Surrogate-model predictions

ML-r2SCAN+rVV10 gives tetragonal Ga2AsP (112) [zincblende (110)] with a tetragonal TaMoN (001) overlayer (remark: this method failed a lab check: work of separation) an ideal work of separation of 1.2 J/m².

ML-r2SCAN+rVV10 predicts that tetragonal Ba2ZnN2 (110) with a monoclinic molybdenum dioxide (10-1) overlayer (remark: this method failed a lab check: work of separation) has an ideal work of separation of 1.2 J/m².

ML-r2SCAN+rVV10 gives rhombohedral KPrO2 (0001) with a hexagonal potassium antimonide (0001) overlayer an ideal work of separation of 0.5 J/m².

ML-r2SCAN+rVV10 predicts that fcc gold (111) with a hexagonal NbAu2 (11-20) overlayer has an ideal work of separation of 3 J/m².

ML-r2SCAN+rVV10 gives fcc lead (100) with an orthorhombic hafnium monosilicide (001) overlayer an ideal work of separation of 1.5 J/m².

ML-r2SCAN+rVV10 gives I4/m Nb5Se4(110) on Pm-3n Nb3Ge(110) an ideal work of separation of 2.6 J/m².

ML-r2SCAN+rVV10 predicts that tetragonal Nb5Se4 (110) with a fcc lead (100) overlayer has an ideal work of separation of 0.8 J/m².

ML-r2SCAN+rVV10 gives Pm-3m Ni3Si(100) on P6/mmm YSi2(10-10) an ideal work of separation of 4.2 J/m².

ML-r2SCAN+rVV10 gives Cu(001) on MgTiO3(0001) (ilmenite structure) (remark: this method failed a lab check: a work of adhesion's change between two substrates) an ideal work of separation of 0.9 J/m².

ML-r2SCAN+rVV10 gives perovskite potassium magnesium hydride (110) with a fcc palladium (100) overlayer (remark: this method failed a lab check: work of separation) an ideal work of separation of 2.3 J/m².

ML-r2SCAN+rVV10 gives CsCl-type TmTl (100) with an orthorhombic Ag3Sn (001) overlayer an ideal work of separation of 2.3 J/m².

ML-r2SCAN+rVV10 gives monoclinic zirconium tritelluride (001) with an orthorhombic Hf3AlN (001) overlayer an ideal work of separation of 1.8 J/m².

ML-r2SCAN+rVV10 predicts that fcc palladium (110) with an orthorhombic vanadium monoboride (111) overlayer has an ideal work of separation of 4.2 J/m².

ML-r2SCAN+rVV10 gives hexagonal tungsten disulfide (0001) with a tetragonal Zr3Te (110) overlayer (remark: this method failed a lab check: work of separation) an ideal work of separation of 1.8 J/m².

ML-r2SCAN+rVV10 gives Fm-3m HfC(100) on I4/m Nb5Se4(100) an ideal work of separation of 0.6 J/m².

ML-r2SCAN+rVV10 predicts that aragonite-type neodymium orthoborate (100) with an orthorhombic nickel monosilicide (011) overlayer (remark: this method failed a lab check: work of separation) has an ideal work of separation of 1.3 J/m².

ML-r2SCAN+rVV10 predicts that Fd-3m LaNi2(111) on I4/mmm Sr4P2O(101) (remark: this method failed a lab check: work of separation) has an ideal work of separation of 1.3 J/m².

ML-r2SCAN+rVV10 gives Pm-3m Ni3Ge(111) on Pnma IrSi(101) an ideal work of separation of 3.6 J/m².

ML-r2SCAN+rVV10 gives cadmium fluoride (111) with a rhodium (001) overlayer (remark: this method failed a lab check: a work of adhesion's change between two substrates) an ideal work of separation of 1 J/m².

ML-r2SCAN+rVV10 predicts that cubic cobalt monosilicide (110) with a cubic iron (110) overlayer has an ideal work of separation of 4 J/m².

ML-r2SCAN+rVV10 gives half-Heusler VFeSb (110) with a cubic yttrium hexaboride (110) overlayer (remark: this method failed a lab check: work of separation) an ideal work of separation of 3.7 J/m².

ML-r2SCAN+rVV10 predicts that cubic calcium telluride (100) with a cubic magnesium selenide (100) overlayer has an ideal work of separation of 0.4 J/m².

ML-r2SCAN+rVV10 predicts that FeB-type zirconium monogermanide (010) with an orthorhombic YGe (111) overlayer has an ideal work of separation of 2 J/m².

ML-r2SCAN+rVV10 gives hexagonal SrPd5 (10-10) with a cubic zirconium dodecaboride (110) overlayer an ideal work of separation of 3.7 J/m².

ML-r2SCAN+rVV10 predicts that Fd-3m YIr2(111) on Pnma InSbS3(001) (remark: this method failed a lab check: work of separation) has an ideal work of separation of 2.5 J/m².

ML-r2SCAN+rVV10 predicts that hexagonal chromium aluminum carbide (0001) with a hexagonal tantalum diboride (0001) overlayer has an ideal work of separation of 6 J/m².

ML-r2SCAN+rVV10 predicts that cubic cadmium fluoride (110) with a cubic hafnium nitride (100) overlayer (remark: this method failed a lab check: work of separation) has an ideal work of separation of 2.5 J/m².

ML-r2SCAN+rVV10 gives tin selenide (100) (Pnma) with a tetragonal Ta2Ni (211) overlayer (remark: this method failed a lab check: work of separation) an ideal work of separation of 2.4 J/m².

ML-r2SCAN+rVV10 predicts that cubic rhodium silicide (111) with an orthorhombic copper monotelluride (001) overlayer has an ideal work of separation of 1.3 J/m².

ML-r2SCAN+rVV10 gives hexagonal SrCuAs (11-20) with a MAX-phase Zr2InN (0001) overlayer (remark: this method failed a lab check: work of separation) an ideal work of separation of 2.3 J/m².

ML-r2SCAN+rVV10 gives tetragonal SrNb4O6 (001) with a cubic PtAl (110) overlayer an ideal work of separation of 2.1 J/m².

ML-r2SCAN+rVV10 predicts that tetragonal AlGaAs2 (100) [zincblende (110)] with a tetragonal barium ditelluride (112) overlayer has an ideal work of separation of 0.8 J/m².